Surrogate-model predictions

With ML-predicted r2SCAN+rVV10, we obtain for a film of Si(111) on Ar(111) a work of separation of 0.18 J/m². With ML-predicted r2SCAN+rVV10, we obtain for a film of hexagonal La(0001) on NdZn(111) a work of separation of 2.07 J/m². With ML-predicted r2SCAN+rVV10, we obtain for P4/mbm V3B2(100) on Cmcm BaPd(010) a work of separation of 1.99 J/m². With ML-predicted r2SCAN+rVV10, we obtain for Fd-3m HfW2(100) on I4/mmm Mn2Au(001) a work of separation of 4.51 J/m². With ML-predicted r2SCAN+rVV10, we obtain for a film of Na₂Te(110) on YFeO₃(100) a work of separation of 1.25 J/m². Calculations on a film of LaZn₅(101̄0) on Mo₂B(001) with ML-predicted r2SCAN+rVV10 yield a work of separation of 3.39 J/m². Calculations on Pnnm FeP2(101) on I4/mmm Rb2HgO2(101) with ML-predicted r2SCAN+rVV10 yield a work of separation of 0.33 J/m². With ML-predicted r2SCAN+rVV10, we obtain for Im-3m Cr(100) on P6/mmm NdGa2(10-12) a work of separation of 2.78 J/m².